These calculated values have been blurred a little, so none is exact

tetragonal rutile SnO2, nearest-neighbour configuration of a single Sn vacancy and the Ta-on-Sn substitution by approximate HSE06 (remark: the host may rearrange around Ta_Sn–v_Sn(0); Ta_Sn–v_Sn can rearrange into a lower defect) → transition level for 0/-2 relative to the VBM 1.6 eV
3C-SiC, B_C-B_C pair by approximate HSE06 (remark: at or just beyond a band edge in HSE06) → +4/+1 thermodynamic level (from VBM) 0.26 eV
α-Al2O3, 1NN complex of Y substituting for Al with C at a site normally held by O by approximate HSE06 (remark: C_O–Y_Al(+6) may not be converged; C_O–Y_Al(+4) may not be converged; the host may rearrange around C_O–Y_Al(+4); the host may rearrange around C_O–Y_Al(+6)) → (+6/+4) level measured from the valence band maximum 1.24 eV
wurtzite AlN, Sc-on-Al substitution in the first coordination shell of a vacancy left by a missing N atom by approximate HSE06 → ε(+1/0) referenced to the valence band edge 4.02 eV